Estimates for ideal, clean interfaces

Formula & Functional & Remark & Ideal work of separation [J/m^2] \\
\hline
orthorhombic Nb$_2$C(100)/bcc Ta(110) & surrogate r2SCAN+rVV10 & - & 3.8 \\
TaN(10$\bar{1}$1) (P$\bar{6}$m2)/tetragonal YSi$_2$(101) & surrogate r2SCAN+rVV10 & - & 3 \\
orthorhombic Ti$_6$Ge$_5$(011)/hexagonal GaS(0001) & surrogate r2SCAN+rVV10 & this method failed a lab check: work of separation & 0.9 \\
cubic SrPd$_2$(100)/tetragonal BiOCl(001) & surrogate r2SCAN+rVV10 & this method failed a lab check: work of separation & 0.8 \\